# Learned estimates of DFT results for real and hypothetical materials (not calculations)

Within ML-r2SCAN meta-GGA, an orthorhombic RuSnSi$_2$As$_5$(112) slab (No. 29) is found to have a work function Φ of 4.79 eV. Within ML-r²SCAN+rVV10, an orthorhombic NbMoC(100) slab (No. 43) is found to have a work function Φ of 4.41 eV. Within ML-r2SCAN meta-GGA, a rhombohedral ordered CaGa$_{0.5}$Al$_{1.5}$(10-17) slab (No. 166) is found to have a work function Φ of 3.27 eV. Within ML-r2SCAN meta-GGA, a tetragonal LaCo$_2$BiMoIr$_{14}$(001) slab (No. 99) is found to have a work function Φ of 3.03 eV.